Predictions of a model fitted to DFT for known or invented materials (not simulated directly):

formula & space group & functional & static dielectric constant \\
\hline
Li4MgTe4 & I-42m, #121 & ML-DFT (r2SCAN) & 10 \\
Ca2La2GaCo3Si4O18 & P-1, #2 & ML-r²SCAN+U and HSE06 & 13 \\
CuSnBr3 & C2/m, #12 & ML-r²SCAN and r²SCAN+rVV10 & 18 \\
Ba2LaGe2AuO8 & P-1, #2 & ML-DFT (r2SCAN) & 13 \\
Ni6V2Mo2O17 & R32, #155 & ML-r²SCAN+U and HSE06 & 8 \\
Li2CuF4 & P21/c & ML-r²SCAN and HSE06 & 7 \\
CuPO3 & P213 & ML-r²SCAN+U and HSE06 & 5.9 \\
Ag3CoF6 & P2_1/c, #14 & ML-r²SCAN+U and HSE06 & 9 \\
HSO3Br & C2/m, #12 & ML-r²SCANh & 5.6 \\
HfPO4 & C2/m, #12 & ML-r²SCAN+U and HSE06 & 9 \\
NiAl3SiN5 & P2_1, #4 & ML-DFT (r2SCAN) & 10 \\
MnP2O6 & C2/c, #15 & ML-r²SCAN+U and HSE06 & 6.3 \\
Ga2GeSi2Te3 & P-3m1 & ML-DFT (r2SCAN) & 12 \\
Sr5Eu5Cr4Cl14 & P21 & ML-DFT (r2SCAN) & 11 \\
KThAgP2 & C2/m, #12 & ML-HSEsol & 17 \\
CuNi2AlTe4 & I-42m, #121 & ML-r²SCAN and r²SCAN+rVV10 & 14 \\